Machine-learning estimates, not calculations

{"formula": "fcc platinum (100) on top of Heusler Co2MnSn (100)", "xc": "surrogate r²SCAN+rVV10", "work of separation [J/m²]": 5.1}
{"formula": "orthorhombic Cu3Sn (100) on top of B2 TbMg (110)", "xc": "surrogate r²SCAN+rVV10", "work of separation [J/m²]": 2.2}
{"formula": "hexagonal vanadium aluminum carbide (0001) on top of cubic gallium phosphide (111)B", "xc": "surrogate r²SCAN+rVV10", "remark": "this method failed a lab check: work of separation", "work of separation [J/m²]": 3.8}
{"formula": "hexagonal Pt2Si3 (0001) on top of α-BaCu2S2 (101)", "xc": "surrogate r²SCAN+rVV10", "remark": "this method failed a lab check: work of separation", "work of separation [J/m²]": 1.5}
{"formula": "rhombohedral Ti5Al2C3 (0001) on top of B2 TbMg (100)", "xc": "surrogate r²SCAN+rVV10", "work of separation [J/m²]": 3}
{"formula": "L-Mg2NF (001) on top of cubic magnesium aluminate (100)", "xc": "surrogate r²SCAN+rVV10", "work of separation [J/m²]": 1.6}
{"formula": "I4/mmm Pt2Si(101) on P4/mmm MnPd(001)", "xc": "surrogate r²SCAN+rVV10", "work of separation [J/m²]": 3.5}
{"formula": "γ′-Cu3Al (100) on top of cubic zirconium dodecaboride (111)", "xc": "surrogate r²SCAN+rVV10", "work of separation [J/m²]": 4.1}